Surrogate-model predictions

surrogate r2SCAN+rVV10 gives Fm-3m PmPo(100) on I4/m Nb4N5(001) a work of separation of 1.5 J/m2.

surrogate r2SCAN+rVV10 predicts that Nb3B4 (001) (Immm)/Cu3PSe4 (010) (Pmn21) (remark: this method failed a lab check: work of separation) has a work of separation of 3 J/m2.

surrogate r2SCAN+rVV10 gives BP (110) (F-43m)/SnF3 (110) (Fm-3m) a work of separation of 1.4 J/m2.

surrogate r2SCAN+rVV10 predicts that ThRh3 (110) (Pm-3m)/RbTmS2 (10-14) (R-3m) (remark: this method failed a lab check: work of separation) has a work of separation of 1.8 J/m2.

surrogate r2SCAN+rVV10 predicts that Pt3Ge (211) (I4/mcm)/LaPt2 (111) (Fd-3m) has a work of separation of 3.9 J/m2.

surrogate r2SCAN+rVV10 gives Pr (0001) (P63/mmc)/Bi2Te3 (0001) (R-3m) (remark: this method failed a lab check: work of separation) a work of separation of 1.6 J/m2.

surrogate r2SCAN+rVV10 predicts that VNi3 (001) (I4/mmm)/RuAl2 (001) (Fddd) (remark: this method failed a lab check: work of separation) has a work of separation of 4.5 J/m2.

surrogate r2SCAN+rVV10 predicts that Co2Si (001) (Pnma)/LuS (100) (Fm-3m) has a work of separation of 2.9 J/m2.

surrogate r2SCAN+rVV10 gives YCu5 (10-10) (P6/mmm)/Sb2TeSe2 (0001) (R3m) (remark: this method failed a lab check: work of separation) a work of separation of 1.7 J/m2.

surrogate r2SCAN+rVV10 predicts that TiAl (001) (P4/mmm)/Sr4As2O (001) (I4/mmm) (remark: this method failed a lab check: work of separation) has a work of separation of 1.2 J/m2.

surrogate r2SCAN+rVV10 gives ScSi (010) (Cmcm)/La2O3 (01-11) (P-3m1) (remark: this method failed a lab check: work of separation) a work of separation of 1.7 J/m2.

surrogate r2SCAN+rVV10 gives PtCoO2 (01-12) (R-3m)/Mo2GaC (10-12) (P63/mmc) a work of separation of 2.4 J/m2.

surrogate r2SCAN+rVV10 gives Ba2ZnBi2 (010) (Ibam)/BaGeF6 (01-12) (R-3m) a work of separation of 0.6 J/m2.

surrogate r2SCAN+rVV10 predicts that Co (111) (Fm-3m)/InAs (111)A (F-43m) (remark: this method failed a lab check: work of separation) has a work of separation of 2.3 J/m2.

surrogate r2SCAN+rVV10 predicts that Fm-3m AgBr(100) on F-43m CuI(100) has a work of separation of 0.6 J/m2.

surrogate r2SCAN+rVV10 gives Al (100) (Fm-3m)/HgIn (01-12) (R-3m) a work of separation of 1.3 J/m2.

surrogate r2SCAN+rVV10 predicts that K(110) on In2O3(01−12) (corundum structure) (remark: this method failed a lab check: a work of adhesion's change between two substrates) has a work of separation of 1 J/m2.

surrogate r2SCAN+rVV10 gives YPt3 (110) (Pm-3m)/Ba2MgWO6 (110) (Fm-3m) (remark: this method failed a lab check: work of separation) a work of separation of 1.8 J/m2.

surrogate r2SCAN+rVV10 predicts that TiN (100) (Fm-3m)/Ta (100) (Im-3m) has a work of separation of 2.9 J/m2.

surrogate r2SCAN+rVV10 gives P42/n Nb3Si(100) on I4/mcm CuAl2(101) a work of separation of 3.4 J/m2.

surrogate r2SCAN+rVV10 predicts that Li2ZrF6 (10-11) (P-31m)/Y2SiO5 (20-1) (C2/c) has a work of separation of 1.3 J/m2.

surrogate r2SCAN+rVV10 gives P41212 Ti5Si4(100) on P-3m1 AgScSe2(10-10) (remark: this method failed a lab check: work of separation) a work of separation of 2.2 J/m2.

surrogate r2SCAN+rVV10 predicts that NbPd3 (001) (I4/mmm)/TiB2 (10-12) (P6/mmm) has a work of separation of 4.5 J/m2.

surrogate r2SCAN+rVV10 predicts that P-3m1 SrMg2As2(0001) on F-43m SiC(110) has a work of separation of 1.2 J/m2.

surrogate r2SCAN+rVV10 predicts that P4/mmm CuAu(110) on P212121 GeF2(011) (remark: this method failed a lab check: work of separation) has a work of separation of 0.5 J/m2.

surrogate r2SCAN+rVV10 predicts that Pm-3m YZn(110) on I-42d ZnSnAs2(110) (remark: this method failed a lab check: work of separation) has a work of separation of 1.9 J/m2.

surrogate r2SCAN+rVV10 gives NbTe4 (111) (P4/mcc)/Re (10-10) (P63/mmc) a work of separation of 2.8 J/m2.

surrogate r2SCAN+rVV10 predicts that YF3 (010) (Pnma)/ZnS (110) (F-43m) has a work of separation of 0.3 J/m2.

surrogate r2SCAN+rVV10 predicts that Pm-3m YPt3(110) on Pna21 ZnCl2(010) (remark: this method failed a lab check: work of separation) has a work of separation of 1.6 J/m2.

surrogate r2SCAN+rVV10 gives Ce(111) on YOF(0001) (rhombohedral oxyfluoride structure) (remark: this method failed a lab check: a work of adhesion's change between two substrates) a work of separation of 0.8 J/m2.

surrogate r2SCAN+rVV10 gives CdO (100) (Fm-3m)/CuI (110) (F-43m) a work of separation of 0.4 J/m2.

surrogate r2SCAN+rVV10 gives Ca (001) bonded to Sn-ended 211 MAX-structured Zr2SnC (0001) (remark: this method has passed no lab check, and failed one on pairs that react) a work of separation of 2.3 J/m2.